Surrogate-model predictions

α-quartz SiO2, P diffusing interstitially, q=0 by surrogate DFT-HSE06 => migration barrier 1.13 eV
monoclinic ZrO2 [P2_1/c], substitutional K impurity at the Zr site next to a substitutional Sc impurity at the Zr site by surrogate DFT-HSE06 (remark: shallow levels aren't counted) => (1-/2-) double acceptor level above the valence band 1.29 eV